# Values estimated by a neural network for materials that may not exist (not first-principles results)

formula; space group; functional; result
HgRb2H4; Cmcm; ML-r²SCAN; effective mass of electrons 0.6 m_0
GaInCa3; Cmcm; ML-r²SCAN; room-temperature resistivity 29 μΩ-cm